{"formula": "Mg4AlAgTe2Se4", "sg": "I-42d", "xc": "ML-r²SCAN+rVV10", "mean κ_lat at 300 K with no phonon–isotope scattering (r2SCAN phonon BTE) [W m⁻¹ K⁻¹]": 2.39}
{"formula": "AgAlS2", "sg": "P4_2/m", "case": "at a temperature of 300 K", "xc": "ML-r²SCAN+rVV10", "lattice thermal conductivity κ_pure of isotopically pure material [W m⁻¹ K⁻¹]": 2.34}
{"formula": "Ca2SbF", "sg": "Pmmn", "case": "at a temperature of 300 K", "xc": "ML-r²SCAN", "lattice thermal conductivity κ_pure of isotopically pure material [W m⁻¹ K⁻¹]": 3.09}
{"formula": "Ga4SnSb2Te", "sg": "I-4", "case": "temperature: 300", "xc": "ML-r²SCAN+rVV10", "mean κ_lat at 300 K with no phonon–isotope scattering (r2SCAN phonon BTE) [W m⁻¹ K⁻¹]": 13.0}
{"formula": "GeNb2O6", "sg": "Cc", "case": "at 300 K", "xc": "ML-r²SCAN", "lattice thermal conductivity κ_pure of isotopically pure material [W m⁻¹ K⁻¹]": 4.4}
{"formula": "Na2Cu4SiTeO9", "sg": "Cm", "case": "at 300 K", "xc": "ML-r²SCAN", "lattice thermal conductivity κ_pure of isotopically pure material [W m⁻¹ K⁻¹]": 2.00}
{"formula": "AlOF3", "sg": "P4_1", "case": "at a temperature of 300 K", "xc": "ML-r²SCAN+U", "lattice thermal conductivity κ_pure of isotopically pure material [W m⁻¹ K⁻¹]": 4.6}
{"formula": "ZnInAlTeSe3", "sg": "P-1", "case": "at a temperature of 300 K", "xc": "ML-r²SCAN+rVV10", "lattice thermal conductivity κ_pure of isotopically pure material [W m⁻¹ K⁻¹]": 4.6}
{"formula": "Cs4FeRuO6", "sg": "Pcca", "case": "at 300 K", "xc": "ML-r²SCAN+U", "lattice thermal conductivity κ_pure of isotopically pure material [W m⁻¹ K⁻¹]": 0.78}
{"formula": "BaO2", "sg": "Pa-3", "xc": "ML-r²SCAN", "mean κ_lat at 300 K with no phonon–isotope scattering (r2SCAN phonon BTE) [W m⁻¹ K⁻¹]": 2.53}
{"formula": "Sr2Ce4HfN8", "sg": "P4_2/nnm", "case": "at a temperature of 300 K", "xc": "ML-r²SCAN", "lattice thermal conductivity κ_pure of isotopically pure material [W m⁻¹ K⁻¹]": 4.0}
{"formula": "ZnBeSn2As4", "sg": "I-4", "case": "at 300 K", "xc": "ML-r²SCAN+rVV10", "lattice thermal conductivity κ_pure of isotopically pure material [W m⁻¹ K⁻¹]": 19.7}
{"formula": "HfV2O6", "sg": "C2/m", "case": "at a temperature of 300 K", "xc": "ML-r²SCAN+U", "lattice thermal conductivity κ_pure of isotopically pure material [W m⁻¹ K⁻¹]": 7.2}
{"formula": "NdAl3(BS3)4", "sg": "R32", "xc": "ML-r²SCAN", "mean κ_lat at 300 K with no phonon–isotope scattering (r2SCAN phonon BTE) [W m⁻¹ K⁻¹]": 2.54}
{"formula": "BaRaZn4S6", "sg": "I-4m2", "case": "at a temperature of 300 K", "xc": "ML-r²SCAN", "lattice thermal conductivity κ_pure of isotopically pure material [W m⁻¹ K⁻¹]": 1.55}
{"formula": "LaAl2O4Cl", "sg": "P4/mmm", "xc": "ML-r²SCAN+rVV10", "mean κ_lat at 300 K with no phonon–isotope scattering (r2SCAN phonon BTE) [W m⁻¹ K⁻¹]": 8.8}
{"formula": "Cd2SSe", "sg": "R3m", "case": "at a temperature of 300 K", "xc": "ML-r²SCAN+rVV10", "lattice thermal conductivity κ_pure of isotopically pure material [W m⁻¹ K⁻¹]": 6.7}
{"formula": "Rb3La2YO6", "sg": "C2/m", "case": "at 300 K", "xc": "ML-r²SCAN+U", "lattice thermal conductivity κ_pure of isotopically pure material [W m⁻¹ K⁻¹]": 3.3}
{"formula": "BiInS3", "sg": "P21/m", "xc": "ML-r²SCAN+D4", "mean κ_lat at 300 K with no phonon–isotope scattering (r2SCAN phonon BTE) [W m⁻¹ K⁻¹]": 1.66}
{"formula": "Pb2TeO6", "sg": "P-31c", "case": "at a temperature of 300 K", "xc": "ML-r²SCAN", "lattice thermal conductivity κ_pure of isotopically pure material [W m⁻¹ K⁻¹]": 2.46}
{"formula": "Ba3LuB9O18", "sg": "P6_3/m", "case": "at a temperature of 300 K", "xc": "ML-r²SCAN+U", "lattice thermal conductivity κ_pure of isotopically pure material [W m⁻¹ K⁻¹]": 1.81}
{"formula": "Cs4PrDy2BiSeS7", "sg": "P3m1", "case": "at a temperature of 300 K", "xc": "ML-r²SCAN", "lattice thermal conductivity κ_pure of isotopically pure material [W m⁻¹ K⁻¹]": 1.67}
{"formula": "Cs2TlVO4", "sg": "P2_1/m", "case": "at a temperature of 300 K", "xc": "ML-r²SCAN", "lattice thermal conductivity κ_pure of isotopically pure material [W m⁻¹ K⁻¹]": 0.61}
{"formula": "Rb2Fe3Sb3Mo4O22", "sg": "P1", "case": "at 300 K", "xc": "ML-r²SCAN+U", "lattice thermal conductivity κ_pure of isotopically pure material [W m⁻¹ K⁻¹]": 0.94}
{"formula": "LaYAl3In3O12", "sg": "P3m1", "case": "at a temperature of 300 K", "xc": "ML-r²SCAN", "lattice thermal conductivity κ_pure of isotopically pure material [W m⁻¹ K⁻¹]": 5.8}
{"formula": "CsYW2O8", "sg": "P2/c", "case": "at a temperature of 300 K", "xc": "ML-r²SCAN", "lattice thermal conductivity κ_pure of isotopically pure material [W m⁻¹ K⁻¹]": 1.64}
{"formula": "K3NdSb2O6", "sg": "P-3m1", "case": "at 300 K", "xc": "ML-r²SCAN", "lattice thermal conductivity κ_pure of isotopically pure material [W m⁻¹ K⁻¹]": 1.79}
{"formula": "BaNp(PO4)2", "sg": "C2/c", "case": "at a temperature of 300 K", "xc": "ML-r²SCAN", "lattice thermal conductivity κ_pure of isotopically pure material [W m⁻¹ K⁻¹]": 1.63}
{"formula": "ZnAl2Se4", "sg": "Pm", "xc": "ML-r²SCAN+rVV10", "mean κ_lat at 300 K with no phonon–isotope scattering (r2SCAN phonon BTE) [W m⁻¹ K⁻¹]": 8.2}
{"formula": "YTe3As", "sg": "P2/c", "case": "at a temperature of 300 K", "xc": "ML-r²SCAN+rVV10", "lattice thermal conductivity κ_pure of isotopically pure material [W m⁻¹ K⁻¹]": 1.19}
{"formula": "SrCa5Ge2Se10", "sg": "P-6m2", "xc": "ML-r²SCAN", "mean κ_lat at 300 K with no phonon–isotope scattering (r2SCAN phonon BTE) [W m⁻¹ K⁻¹]": 1.02}
{"formula": "Ba3B2MoO9", "sg": "P6_3/mmc", "case": "at a temperature of 300 K", "xc": "ML-r²SCAN+U", "lattice thermal conductivity κ_pure of isotopically pure material [W m⁻¹ K⁻¹]": 1.47}